* Tb₂Ni₂Sn (Immm): ML-r²SCAN (remark: without LO-TO splitting) highest Γ-point phonon frequency 191 cm-1
* BiPtIr₂O₆ (Cmmm): ML-r²SCAN (remark: without LO-TO splitting) highest Γ-point phonon frequency 691 cm-1
* PrBi₂O₄Br (P1̄): ML-r²SCAN (remark: without LO-TO splitting) highest Γ-point phonon frequency 561 cm-1
* In₂Si₄O₉ (P6₃/m): ML-r2SCANh (remark: without LO-TO splitting) highest Γ-point phonon frequency 1178 cm-1
* SbAs₃Se₆ (P2₁/m): ML-r2SCAN+rVV10 (remark: without LO-TO splitting) highest Γ-point phonon frequency 256 cm-1
* TiMo(PO₄)₃ (R3c): ML-r2SCAN+U (remark: without LO-TO splitting) highest Γ-point phonon frequency 1255 cm-1
* ordered Ba₀.₅Sr₀.₅ZrO₃ (I4mm): ML-HSE (remark: without LO-TO splitting) highest Γ-point phonon frequency 804 cm-1
* Sr₃AcRhO₆ (R3̄c): ML-r²SCAN (remark: without LO-TO splitting) highest Γ-point phonon frequency 552 cm-1